Task: estimate the ML-r2SCAN+rVV10 result for La₆Co₂Ni [P3̄1m].
Answer: interband imaginary permittivity ε″ at 1 eV 35.2